Machine-learning estimates for materials that may not exist:

crystal & symmetry & system & functional & result \\
\hline
hafnium palladium oxide Hf2PdO6 & C2/m & - & ML-DFT-HSE06 & below-gap reflectance 0.164 \\
bismuth gallium phosphide Bi6GaP & Pm-3 & - & ML-DFT-r2SCAN & transverse sound velocity 1.49 km/s \\
CsTl2Hg3Ru3Br18 & P-1 & - & ML-r2SCAN+rVV10 & density of states effective mass of holes 5.2 m_e \\
Sr3InPAg2 & Imm2 & - & ML-DFT-r2SCAN & real relative permittivity (n² − k²) at 633 nm 4.5 \\
yttrium manganese oxide Y3Mn3O8 & P21 & - & ML-DFT-r2SCAN & net spin moment 0.001 μB per atom \\
rubidium lithium scandium chloride Rb2LiScCl6 & R-3m & at 300 kelvin & ML-r2SCAN+rVV10 & upper cut-off frequency enclosing 50% of the integrated spectral thermal conductivity κ(ω) 40.4 cm⁻¹ \\
Cu2HgCdTeSe3 & Cm & - & ML-DFT-HSE06 & predicted min. direct gap (incl. SOC) 0.42 eV \\
CoRuS4 & P21/c & - & ML-DFT-r2SCAN & 66 component of the elastic stiffness tensor in Voigt notation 90.9 GPa \\
Mn2(SO4)3 & C2/c & at 300 kelvin & ML-r2SCAN+U & κ_lat (c axis) 1.70 W/m·K \\
chromium bismuth arsenide Cr6Bi3As & Pm & - & ML-r2SCAN+rVV10 & absorptive part of the interband relative permittivity at 3 eV 15.6 \\
Y(0001) on top of LaOBr(001) (matlockite structure) & - & - & ML-r2SCAN+rVV10 & interfacial separation 2.48 Å \\
strontium silicide SrSi5 & P-4m2 & - & ML-DFT-r2SCAN & mass density 3.03 g cm⁻³ \\